According to an ML model of the study of adsorption in HSE06 (starting from r2SCAN's structures), the (11-20) face of Ti4CoIr (P3m1) has a HSE06 adsorption energy of H of -1.22 eV.

According to ML-r2SCAN, the (001) face of ErOs2Ge2 (I4/mmm) has a NH3 adsorption energy (r2SCAN) of -1.00 eV.

At the ML model of the study of adsorption in HSE06 (starting from r2SCAN+rVV10's structures) level, the (112) face of Ca3Y3Hf9Be3Co (I-4m2) shows a HSE06 adsorption energy of O of -3.37 eV.

At the ML-RPBE level, the (211) face of GdMnB4 (Pbam) shows a H adsorption energy (RPBE) of -1.12 eV.

According to ML-RPBE, the (021) face of NaSr2Pd (C2/m) has a S adsorption energy (RPBE) of -2.47 eV.

At the ML-RPBE level, the (001) face of HfTiAu (P4/nmm) shows an O adsorption energy (RPBE) of -2.10 eV.

According to an ML model of the study of adsorption in HSE06 (starting from r2SCAN's structures), the (110) face of Zr3Te (I-4) has a HSE06 adsorption energy of H of -1.13 eV.

According to ML-RPBE, the (010) face of Pd9Au2Hg2LaSb2 (Cmmm) has a N adsorption energy (RPBE) of 2.69 eV.

At the ML-RPBE level, the (210) face of Mo3SiTe4 (Pmn21) shows an E_ads of CO (RPBE) of -0.86 eV.

At the ML-r2SCAN level, the (110) face of Mg2Pt5InB2 (P4/mbm) shows a CO adsorption energy (r2SCAN) of -1.11 eV.

According to ML-RPBE, the (101) face of Al2AsS4 (P4/nnc) has a H adsorption energy (RPBE) of 0.44 eV.

According to an ML model of the study of adsorption in HSE06+D4 (starting from r2SCAN's structures), the (112) face of La2Ir4CuGe3 (P-4m2) has an E_ads(Cl) from HSE06+D4 of -1.93 eV.